{"compound": "Mn2Na14O9", "space_group": "P-3, no. 147", "system": "calculated at 300 K", "method": "ML-r2SCAN+U", "lattice thermal conductivity [W/(m K)]": 3.5}
{"compound": "BaF2", "space_group": "P21/c", "system": "at 300 K", "method": "ML-DFT (r2SCAN)", "lattice thermal conductivity [W/(m K)]": 2.1}
{"compound": "Mn2InCr3O8", "space_group": "R-3m", "system": "at 300 K", "method": "ML-r2SCAN+U", "lattice thermal conductivity [W/(m K)]": 24}
{"compound": "ytterbium oxybromide", "space_group": "P-6m2, no. 187", "system": "calculated at 300 K", "method": "ML-r2SCAN+rVV10", "lattice thermal conductivity [W/(m K)]": 9}
{"compound": "PtMnGe2O6", "space_group": "C2/c", "system": "at 300 K", "method": "ML-r2SCAN+U", "lattice thermal conductivity [W/(m K)]": 7}
{"compound": "K2MgGaAgAs6", "space_group": "P63/mmc", "system": "at 300 K", "method": "ML-r2SCAN+rVV10", "lattice thermal conductivity [W/(m K)]": 1.5}
{"compound": "Sr7GaSi7Au14Se29", "space_group": "P-1", "system": "at 300 K", "method": "ML-r2SCAN+rVV10", "lattice thermal conductivity [W/(m K)]": 0.5}
{"compound": "As5Ba5CuIn", "space_group": "Fdd2, no. 43", "system": "calculated at 300 K", "method": "ML-DFT (r2SCAN)", "lattice thermal conductivity [W/(m K)]": 1.0}